# Surrogate-model predictions for materials that may not exist

[ML-r2SCAN+rVV10 with HSE06 band edges] SmSI(0001) [R-3m]/BaBiO3(001) [C2/m] heterostructure (remark: 4f levels left out): valence offset (film less substrate) = -2.33 eV
[ML-r2SCAN+rVV10 with HSE06 band edges] GaAs(110) [F-43m]/PbI2(0001) [P6_3mc] [4H polytype] heterostructure: valence offset (film less substrate) = 1.44 eV
[ML-r2SCAN+rVV10 with HSE06 band edges] InAs(111)A [F-43m]/InSbS3(001) [Pnma] heterostructure: valence offset (film less substrate) = 1.62 eV
[ML-r2SCAN+rVV10 with HSE06 band edges] P-3m1 Cs2PtC2(11-20) on Fm-3m RbBr(100): valence offset (film less substrate) = 3.66 eV
[ML-r2SCAN+rVV10 with HSE06 band edges] LaBr3(10-11) [P6_3/m]/CaTe(100) [Fm-3m] heterostructure: valence offset (film less substrate) = -2.56 eV
[ML-r2SCAN+rVV10 with HSE06 band edges] ZrO2(110) [P2_1/c]/BaS(100) [Fm-3m] heterostructure: valence offset (film less substrate) = -1.54 eV
[ML-r2SCAN+rVV10 with HSE06 band edges] RbLuS2(0001) [R-3m]/CuInS2(103) [I-42d] heterostructure: valence offset (film less substrate) = 0.56 eV
[ML-r2SCAN+rVV10 with HSE06 band edges] F-43m SiGe(110) on I41/amd ScVO4(100): valence offset (film less substrate) = 3.63 eV